All values below are estimates from a machine-learned model of what the named method would give, not calculations or measurements. Some random noise has been added.

System: the Sc_i defect at the interface between Cr (bcc) and Si(111) (remark: an idealized interface); functional: ML-r2SCAN; minimum segregation energy (interface minus semiconductor interior, at the most favourable site): about -2.5 eV.
The ML-r2SCAN prediction for the segregation energy of the amorphous HfTiO4/Si(001) heterointerface hosting the Zn_Si substitutional defect (remark: an idealized interface; a learned potential made the glass) is 0.1 eV.
The ML-r2SCAN value of the relaxed separation work for the Rh(001)/bixbyite-type Sc2O3(110) boundary decorated with 5.9 atoms of S per square nanometre (remark: not checked against measurements) is 0.4 J/m².
At the ML-HSE06 level, the complex binding energy (sum of the two neutral formation energies minus that of the neutral pair) for GaN (P63mc) with a single Pt interstitial sitting right next to Ba substituting for Ga is 2.7 eV.
Here the binding energy (separated minus paired, all defects neutral) for a pair of adjacent defects in polar orthorhombic HfO2 comprising the In_Hf substitutional defect and a single Si atom replacing O is given by ML-HSE06 as about 2.1 eV.
Estimated trap binding energy (last interstitial only, all species neutral, positive if trapped) for a vacancy decorated with two Ge on adjacent substitutional sites in silicon after capturing the N_i defect (ML-HSE06): 4.1 eV.
The ML-r2SCAN+rVV10 number for the relaxed adhesion energy (work per area to split the interface, minimized over which surface keeps the impurity) of the Zn(0001)/β-YF3-type YF3(010) stack with C at 0.30 monolayer coverage between the layers (remark: this method failed a lab check: a work of adhesion's change between two substrates) is 0.39 J/m2.
This section concerns a film of Cd(0001) on rock salt-type CaO(110) with Cl at 1/3 monolayer coverage at the interface (remark: not checked against measurements), whose work of separation in ML-r2SCAN is 1.4 J/m2.
